amorphous P3S86Se11
functional: ML-r2SCAN+rVV10
remark: a learned potential made the glass
formation energy relative to the pure elements: 0.05 eV/atom

a-(SnO2)0.667(In2O3)0.333
functional: ML-r2SCAN+rVV10
remark: a learned potential made the glass
formation energy relative to the pure elements: -1.77 eV/atom

a-Sc36Sb37S27
functional: ML-r2SCAN+rVV10
remark: a learned potential made the glass
formation energy relative to the pure elements: -0.97 eV/atom

a-La31Sn4Te65
functional: ML-r2SCAN+rVV10
remark: a learned potential made the glass
formation energy relative to the pure elements: -1.08 eV/atom